crystal & space group & method & static dielectric constant \\
\hline
CoSeO3·H2O & P21/c, #14 & ML-r2SCAN+U+rVV10 and HSE06 & 6.40 \\